Rough figures, taken from calculations and perturbed at random.

Based on approximate HSE, the binding energy of the complex for neutral defects (isolated defects minus complex) for a F atom occupying an O lattice site complexed with the O self-interstitial in cubic yttria (No. 206) (remark: the host may rearrange around F_O–O_i(0)) is estimated at about 3.1 eV.
For reference, the approximate HSE binding energy of the complex for neutral defects (isolated defects minus complex) for Sr on Hf's site next to Zr on Hf's site in HfO2 (Pca21) is -0.39 eV.
For reference, the approximate HSE binding energy of the complex for neutral defects (isolated defects minus complex) for a La atom occupying a Hf lattice site complexed with a N atom occupying an O lattice site in monoclinic hafnia (No. 14) (remark: La_Hf–N_O(0) has rearranged away from the named sites; the host may rearrange around La_Hf–N_O(0)) is 1.4 eV.
The approximate HSE number for the binding energy of the complex for neutral defects (isolated defects minus complex) of Ga on Al's site next to Mg on Al's site in wurtzite AlN (P63mc) is about 0.3 eV.
The value we adopt for the approximate HSE binding energy of the complex for neutral defects (isolated defects minus complex) of Na on Mg's site next to a vacancy of O in MgO (Fm-3m) is 4.35 eV.
The short answer is that the approximate HSE binding energy of the complex for neutral defects (isolated defects minus complex) for an Ag atom occupying a Cd lattice site complexed with a Cl atom occupying a Te lattice site in zinc-blende cadmium telluride (No. 216) is about 1.76 eV.
Within the approximate HSE approximation, the binding energy of the complex for neutral defects (isolated defects minus complex) for a substitutional Sb impurity complexed with an interstitial F atom in diamond cubic silicon takes the value 1.92 eV.
Approximate HSE binding energy of the complex for neutral defects (isolated defects minus complex) for a Nb atom occupying a Zr lattice site complexed with the O self-interstitial in monoclinic zirconium dioxide: 1.0 eV.
For a Ta atom occupying a W lattice site complexed with an interstitial H atom in 2H-tungsten disulfide, approximate HSE gives the binding energy of the complex for neutral defects (isolated defects minus complex) as about 1.7 eV.
Going by approximate HSE, the binding energy of the complex for neutral defects (isolated defects minus complex) for a substitutional B impurity complexed with the Si self-interstitial in diamond cubic silicon (No. 227) should be about 1.66 eV.
The short answer is that the approximate HSE binding energy of the complex for neutral defects (isolated defects minus complex) for a substitutional Bi impurity complexed with a substitutional N impurity in diamond-cubic germanium is 1.56 eV.
Question: For Al on Ga's site next to a vacancy of N in wurtzite GaN (P63mc), what is the binding energy of the complex for neutral defects (isolated defects minus complex) in approximate HSE? Answer: -0.34 eV.
In approximate HSE, the binding energy of the complex for neutral defects (isolated defects minus complex) associated with a Mg atom occupying a Hf lattice site complexed with a N atom occupying an O lattice site in o-hafnia (No. 29) (remark: the host may rearrange around Mg_Hf–N_O(0); the host may rearrange around Mg_Hf(0)) is about 2.3 eV.
